monolayer HfS2 on Ni(110) was studied in ML-r2SCAN+rVV10, where its unrelaxed work of separation equals 1.80 J/m². Within ML-r2SCAN+rVV10, the ZrC(100)/h-BN monolayer contact is found to have a unrelaxed work of separation of 0.36 J/m². Within ML-r2SCAN+rVV10, monolayer phosphorene on Cu3Au(111) is found to have a unrelaxed work of separation of 1.22 J/m². monolayer SnS2 on Zn(0001) was studied in ML-r2SCAN+rVV10, where its unrelaxed work of separation equals 0.52 J/m². Within ML-r2SCAN+rVV10, monolayer PtSe2 on Zn(0001) is found to have a unrelaxed work of separation of 0.57 J/m². Within ML-r2SCAN+rVV10, the Sn(100)/BiOBr monolayer contact is found to have a unrelaxed work of separation of 0.28 J/m². Within ML-r2SCAN+rVV10, the Sn(100)/BiOCl monolayer contact is found to have a unrelaxed work of separation of 0.27 J/m². the IrTe2/GaTe monolayer contact was studied in ML-r2SCAN+rVV10, where its unrelaxed work of separation equals 0.27 J/m². monolayer InSe on RuO2(110) was studied in ML-r2SCAN+rVV10, where its unrelaxed work of separation equals 0.35 J/m². the Zn(0001)/PtTe2 monolayer contact was studied in ML-r2SCAN+rVV10, where its unrelaxed work of separation equals 0.58 J/m². Within ML-r2SCAN+rVV10, the VSe2/PtTe2 monolayer contact is found to have a unrelaxed work of separation of 0.32 J/m². the In(101)/h-BN monolayer contact was studied in ML-r2SCAN+rVV10, where its unrelaxed work of separation equals 0.30 J/m². Within ML-r2SCAN+rVV10, the HfSiS/PtTe2 monolayer contact is found to have a unrelaxed work of separation of 0.32 J/m². monolayer PdSe2 on Ta(110) was studied in ML-r2SCAN+rVV10, where its unrelaxed work of separation equals 5.60 J/m². Within ML-r2SCAN+rVV10, the Sb(01-12)/GeS monolayer contact is found to have a unrelaxed work of separation of 0.40 J/m². Within ML-r2SCAN+rVV10, the Bi(01-12)/BiOBr monolayer contact is found to have a unrelaxed work of separation of 0.25 J/m².